Neural-network predictions for real and hypothetical materials:

ML-DFT (r2SCAN) gives the Br impurity in Cu at T = 700 K a GB segregation free energy of -1.12 eV.

ML-r2SCAN+rVV10 gives amorphous silicon yttrium hafnium oxide (Y/(Si+Y+Hf) = 0.19, Hf/(Si+Y+Hf) = 0.18) (remark: a learned potential made the glass) a formation energy per atom of -3.26 eV/atom.

ML-DFT (r2SCAN) gives amorphous Co81B9Si10 (remark: a learned potential made the glass) a formation energy per atom of 0.00 eV/atom.

ML-r2SCAN with HSE06 band edges gives a Li-on-Zn substitution (Li_Zn) in CaZn3Se4 in Pmn21, orthorhombic (in the growth limit that most favours this defect) (remark: further charges may be stable) a formation energy with the Fermi level at midgap of -0.05 eV.

ML-DFT (r2SCAN) gives LiMn4AlCoPd in P2/m a G of 58 GPa.

ML-DFT (r2SCAN) predicts that the Ca5HfCo10Ge7(151) surface in Cccm, orthorhombic has a specific surface energy of 1.30 J m⁻².

ML-DFT (r2SCAN) gives a neutral vacant Y site (Va_Y) in Y8Fe3NiSn8 in P-6m2, hexagonal (in the yttrium-rich limit) a defect formation energy of 2.55 eV.

ML-r2SCAN with HSE06 band edges gives a native N interstitial (N_i) in C7H8N4S in P21, monoclinic (remark: further charges may be stable) a (1+/0) level relative to the valence band maximum of 0.83 eV.

ML-r2SCAN+rVV10 with HSE06 band edges predicts that Pm-3m TbMg(110) on I-42m Cu2CdGeSe4(001) (remark: this method failed a lab check; 4f levels left out) has an electron barrier height of 0.31 eV.

ML-hybrid DFT (HSE06) gives ordered Mg0.5Cd0.5Se in Fd-3m, cubic an electronic part of the relative permittivity (εel) of 7.12.

ML-DFT (r2SCAN) gives amorphous Fe74In19Mg7 (remark: a learned potential made the glass) a mass density of 7.33 g/cm3.

ML-DFT (r2SCAN) predicts that Hf4CuSi4 deposited on Si (001) has an interfacial energy per unit area (γ_int) of 1.18 J m⁻².

ML-DFT (r2SCAN) gives Gd3InFe2O9 in P1, triclinic a direction-averaged phonon thermal conductivity of the isotopically pure crystal at room temperature from the Boltzmann transport equation with r2SCAN of 3.5 W/mK.

ML-DFT (r2SCAN) gives a-Y-H-O (31 at.% H and 5 at.% O, balance Y, ρ = 2.113 g/cm³) (remark: a learned potential made the glass) a dielectric constant κ (static) of 15.1.

ML-DFT (r2SCAN) gives a neutral vacant W site (Va_W) in Ti4WC5 in C2/m, monoclinic (in the tungsten-rich limit) a defect formation energy of 4.15 eV.

ML-r2SCAN+rVV10 with HSE06 band edges gives Ir (001) on BeO (10−10) (wurtzite structure) an electron barrier height of 5.86 eV.

ML-r2SCAN+rVV10 gives amorphous Si96Y4 oxynitride with 49% N (remark: a learned potential made the glass) a Young's modulus (Y) of 158 GPa.

ML-DD-RSH-CAM with spin-orbit coupling predicts that ordered Sn0.25Ge0.75Te in R3m, rhombohedral has a predicted band-gap energy of 0.36 eV.

an ML model of a dielectric-dependent hybrid + spin-orbit coupling gives the β-AlGaO3–β-AlxIn1−xGaO3 (x = 0.5) heterointerface (substrate: β-Al1.25Ga0.75O3(−201)) (remark: this method failed a lab check) a VBO (β-AlGaO3 − β-Al0.5In0.5GaO3) of -0.68 eV.

ML-DFT (r2SCAN) predicts that V2Ga5 on O-terminated diamond(001) has an interfacial energy per unit area (γ_int) of -2.50 J m⁻².

ML-HSE06 + spin-orbit coupling gives the ZnxCd1−xSe (x = 0.1875)–In0.375Al0.375Ga0.25P heterointerface (substrate: GaAs0.5625P0.4375(001)) (remark: this method failed a lab check) a CBO (In0.375Al0.375Ga0.25P − Zn0.1875Cd0.8125Se) of 0.74 eV.

ML-r2SCAN+rVV10 gives amorphous Si51Ti39Al10 oxide (remark: a learned potential made the glass) a mass density of 2.78 g/cm3.

ML-r2SCAN+rVV10 with HSE06 band edges predicts that Pnma Ca2Ge(100) on Fm-3m RbH(100) has a VBO (Ca2Ge − RbH) of 3.34 eV.

an ML model of a learned potential gives a-SiLaON (32.6 at.% Si, 2.8 at.% La, 54.9 at.% O and 9.7 at.% N) a mass density of 2.72 g/cm3.

ML-DFT (r2SCAN) predicts that Sr2MnN3 in P-1, triclinic (at T = 300 K) has an isotopically pure lattice thermal conductivity of 3.9 W/mK.

ML-DFT (r2SCAN) predicts that amorphous Se51Ti49 oxynitride with 23% N (remark: a learned potential made the glass) has a formation energy per atom of -1.84 eV/atom.

ML-r2SCAN+rVV10 with HSE06 band edges gives Hf2S (0001) on top of MgI2 (0001) (remark: this method failed a lab check) an electron barrier height of 0.70 eV.

ML-DFT (r2SCAN) predicts that Fe2GeB2 in P4/mbm has a predicted band-gap energy of 0.00 eV.

ML-hybrid DFT (HSE06) gives LuNbO3 in Pbcm a predicted band-gap energy of 2.26 eV.

ML-DFT (r2SCAN) predicts that the Ga_B + B_Ga antisite pair in BGa3N4 in Cm, monoclinic (charge: 0) has a formation energy of a pair of neighbouring anti-site defects of -0.63 eV.

ML-hybrid DFT (HSE06) predicts that SbCl5 in P63/mmc, hexagonal has a predicted band-gap energy of 2.83 eV.

ML-r2SCAN+rVV10 with HSE06 band edges predicts that a C-on-S substitution (C_S) in LiMnSnS4 in Imma, orthorhombic (remark: further charges may be stable) has a (0/1-) level relative to the valence band maximum of 0.90 eV.